Estimated by a model fitted to DFT

Calculations on Se at an O site beside an In atom occupying a Hf site in monoclinic HfO2 with ML-predicted HSE06 yield a neutral binding energy of 1.79 eV.
Calculations on Ba replacing a Si atom paired with an extra, interstitial K atom in α-quartz SiO2 with ML-HSE06 yield a binding energy (positive if they attract) (between neutral defects) of 7.05 eV.
Calculations on an antimony atom occupying a silicon site paired with a vacant silicon site in 4H-SiC with ML-HSE06 yield an association energy for Sb_Si(+1) + v_Si(-3) → Sb_Si–v_Si(-2) of 1.66 eV.
With ML-HSE06, we obtain for a complex of the Cl-on-S substitution and interstitial S at nearest-neighbour separation in 2H-MoS2 a binding energy, neutral complex from neutral partners of 0.59 eV.
With estimated HSE06, we obtain for Mg on the In sublattice with the Fe interstitial as its nearest neighbour in crystalline InGaZnO4, with Ga and Zn ordered in rows an energy released by the reaction Mg_In(0) + Fe_i(+3) → Mg_In–Fe_i(+3) of 1.68 eV.
With ML-estimated HSE06, we obtain for Cl on O's site next to interstitial K in beta-Ga2O3 in C2/m a binding energy for all-neutral constituents of -0.37 eV.
Calculations on B on Ti's site next to interstitial Cr in anatase (TiO2) with estimated HSE06 yield a stabilization energy of the pair in B_Ti(-1) + Cr_i(+1) → B_Ti–Cr_i(0) of 1.05 eV.
Calculations on the Ga_Be-Lu_Be complex in wurtzite BeO in P63mc with ML-estimated HSE06 yield a binding energy at E_F = mid-gap of -0.66 eV.
With ML-estimated HSE06, we obtain for N on Si's site next to interstitial Cr in Si-I a binding energy at E_F = mid-gap of 1.53 eV.
Calculations on N-site As paired with the vanadium interstitial in wurtzite AlN with ML-hybrid DFT (HSE06) yield a binding energy E_b for As_N⁰ + vanadiumᵢ¹⁻ -> (As_N-vanadiumᵢ)¹⁻ (> 0 is attractive) of 0.79 eV.
With ML-HSE06, we obtain for Se on N's site next to interstitial F in wurtzite GaN a binding energy for E_F pinned at the conduction band's bottom of 0.66 eV.
Calculations on the Al-on-Hf substitution next to the Na interstitial in Hf0.5Zr0.5O2 in hafnia's polar orthorhombic form, with Hf and Zr in alternate (001) planes with estimated HSE06 yield a binding energy of the pair in charge state +1 of 0.6 eV.
Calculations on substitutional Ga on the O site in the first coordination shell of the S-on-O substitution in MgO in Fm-3m with surrogate HSE06 yield a binding energy (positive if they attract) (Ga_O(0) + S_O(0) → Ga_O–S_O(0)) of 0.71 eV.
With ML-estimated HSE06, we obtain for Li on In's site next to interstitial Cu in bixbyite In2O3 a complex binding energy for total charge +1 of 3.07 eV.
Calculations on the nearest-neighbour configuration of the Pt-on-Ge substitution and substitutional P on the Si site in zinc-blende SiGe (an ordered alloy) with surrogate HSE06 yield a binding energy of the pair in charge state 0 of 0.73 eV.
Calculations on the Hf_Zr-Zr_i pair in zircon, ZrSiO4 with ML-HSE06 yield a Fermi-level-dependent binding energy at the valence band's top of 0.32 eV.
With ML-estimated HSE06, we obtain for Ga in place of one O atom next to a Sn_Si substitution in orthorhombic Si2N2O a binding energy (positive if they attract) (Ga_O(+1) + Sn_Si(0) → Ga_O–Sn_Si(+1)) of 1.35 eV.
With ML-estimated HSE06, we obtain for a Re_Cd substitution next to the Te vacancy in zinc-blende CdTe in F-43m a binding energy at E_F = mid-gap of -0.24 eV.
With ML-predicted HSE06, we obtain for a complex of the Al_Zr substitutional defect and Re on the Zr sublattice at nearest-neighbour separation in monoclinic ZrO2 a binding energy (positive if they attract) (Al_Zr(0) + Re_Zr(+3) → Al_Zr–Re_Zr(+3)) of 0.36 eV.
With ML-predicted HSE06, we obtain for the Li_Al-Nb_Al pair in theta-Al2O3 a binding energy at E_F = mid-gap of 2.23 eV.
Calculations on the 1NN complex of a single Fe interstitial with a single F atom replacing S in zinc-blende ZnS with surrogate HSE06 yield a pair binding energy at total charge 0 of 1.05 eV.
With surrogate HSE06, we obtain for a vacancy left by a missing Al atom directly beside Ge on the Al sublattice in zinc-blende AlAs in F-43m a fixed-charge binding energy for Ge_Al(+1) + v_Al(-2) → Ge_Al–v_Al(-1) of 0.82 eV.
Calculations on In on Zn's site next to interstitial K in zinc-blende ZnSe with surrogate HSE06 yield a fixed-charge binding energy (q = +2) of -0.32 eV.
Calculations on a complex of Sb at an In site and a Ta atom occupying an In site in zinc-blende InP with ML-HSE06 yield a fixed-charge binding energy (q = +1) of 0.21 eV.
With surrogate HSE06, we obtain for the first-neighbour pair formed by N occupying one B site and Si on the B sublattice in BN in F-43m a binding energy for N_B(+2) + Si_B(+1) → N_B–Si_B(+3) of -1.52 eV.
Calculations on C on As's site next to interstitial Cl in zinc-blende GaAs in F-43m with estimated HSE06 yield a binding energy (Fermi level at the valence band's top) of 0.9 eV.
Calculations on the Si_La-Ta_La complex in hexagonal La2O3 in P-3m1 with ML-HSE06 yield an energy released by the reaction Si_La(-1) + Ta_La(-2) → Si_La–Ta_La(-3) of 0.45 eV.
Calculations on a complex of F in an interstitial position and vanadium in an interstitial position in diamond-cubic germanium with estimated HSE06 yield a binding energy (positive if they attract) (Fermi level at the valence band's top) of 0.71 eV.
With estimated HSE06, we obtain for boron at a tin site next to a zirconium atom occupying a tin site in rutile SnO2 a neutral complex dissociation energy of 0.42 eV.
Calculations on a nearest-neighbor pair of rhenium on the scandium site and a cadmium atom occupying a scandium site in cubic Sc2O3 in Ia-3 with ML-predicted HSE06 yield a binding energy (positive if they attract) (Cd_Sc(-1) + Re_Sc(-2) → Cd_Sc–Re_Sc(-3)) of -0.26 eV.
Calculations on Fe replacing a W atom paired with a Nb_W substitution in bulk 2H-WSe2 with ML-estimated HSE06 yield a binding energy in the neutral charge state of 0.1 eV.